Sc2HfRh3 (Cmmm) was studied in ML-r²SCAN, where its elastic stiffness constant C<sub>11</sub> equals 205 GPa. MgZnNiF<sub>6</sub> (Pnnm, orthorhombic) was studied in ML-r²SCAN, where its logarithmic volume derivative of the magnetic moment equals 0.00.